BaAl3Ge3Ru6 (P1), Ru and Ge on each other's sites, charge: 0 | ML-DFT (r2SCAN) | energy to exchange two nearby atoms: 1.7 eV
SrRh$_{3}$ (R-3m), Sr/Rh site exchange, charge: 0 | ML-DFT (r2SCAN) | energy to exchange two nearby atoms: 2.7 eV
BaAu$_{2}$Ga$_{5}$ (C2/m), Au/Ga site exchange, charge: 0 | ML-DFT (r2SCAN) | energy to exchange two nearby atoms: 0.1 eV
RuIr$_{3}$O$_{8}$ (Immm), Ir/Ru site exchange, charge: 0 | ML-DFT (r2SCAN) | energy to exchange two nearby atoms: 0.0 eV
Li$_{7}$N$_{2}$H (R-3m), Li/H site exchange, charge: 0 | ML-DFT (r2SCAN) | energy to exchange two nearby atoms: 0.9 eV
Y$_{2}$GaCu$_{10}$NiPt$_{10}$ (I4/mmm), Cu/Pt site exchange, charge: 0 | ML-DFT (r2SCAN) | energy to exchange two nearby atoms: 0.0 eV
TaOsTe$_{4}$ (Pmn2$_{1}$), Te/Os site exchange, charge: 0 | ML-r²SCAN+rVV10 | energy to exchange two nearby atoms: 3.1 eV
L21 Co$_{2}$CrGe, Co/Cr site exchange, charge: 0 | ML-DFT (r2SCAN) | energy to exchange two nearby atoms: 0.4 eV
NbVCo (Cmcm), Nb/V site exchange, charge: 0 | ML-DFT (r2SCAN) | energy to exchange two nearby atoms: 0.4 eV
W$_{2}$Si$_{3}$As$_{3}$S$_{4}$ (P-3), As/W site exchange, charge: 0 | ML-DFT (r2SCAN) | energy to exchange two nearby atoms: 5.8 eV
LaScGe (I4/mmm), La/Sc site exchange, charge: 0 | ML-DFT (r2SCAN) | energy to exchange two nearby atoms: 1.6 eV
RbTi$_{2}$As$_{2}$ (I4/mmm), Ti/Rb site exchange, charge: 0 | ML-DFT (r2SCAN) | energy to exchange two nearby atoms: 3.9 eV
ZnPd$_{3}$ (Pm-3m), Pd/Zn site exchange, charge: 0 | ML-DFT (r2SCAN) | energy to exchange two nearby atoms: 0.5 eV
GaV3 (Pm-3m), V and Ga on each other's sites, charge: 0 | ML-DFT (r2SCAN) | energy to exchange two nearby atoms: 1.1 eV
InAlN2 (P-4m2), Al and In on each other's sites, charge: 0 | ML-DFT (r2SCAN) | energy to exchange two nearby atoms: -0.2 eV
PdSiTe$_{3}$ (C2/m), Si/Pd site exchange, charge: 0 | ML-r²SCAN+rVV10 | energy to exchange two nearby atoms: 2.0 eV